Estimates for ideal, clean interfaces

Formula & Method & Remark & Work of separation [J/m²] \\
\hline
Nb3S4(11-20) on a Mo3Si(100) substrate & ML-estimated r2SCAN+rVV10 & - & 2.3 \\
NiB(111) on a Fe(100) substrate & ML-estimated r2SCAN+rVV10 & - & 4.78 \\
Fm-3m CrN(100) on Pnma BaCu2S2(001) & ML-estimated r2SCAN+rVV10 & - & 1.32 \\
BeO(0001)A on a Sr3V2O8(0001) substrate & ML-estimated r2SCAN+rVV10 & - & 2.32 \\
P6/mmm ThIr5(10-10) on P63/mmc LaSeF(10-10) & ML-estimated r2SCAN+rVV10 & this method failed a lab check: work of separation & 0.93 \\
Bi2Ir2O7(100) on a ZnSiN2(010) substrate & ML-estimated r2SCAN+rVV10 & this method failed a lab check: work of separation & 2.07 \\
AgMg(110) on GeO2(110) (rutile structure) & ML-estimated r2SCAN+rVV10 & this method failed a lab check: a work of adhesion's change between two substrates & 1.57 \\
NbRh3(111) on a NbSi2(0001) substrate & ML-estimated r2SCAN+rVV10 & - & 5.13 \\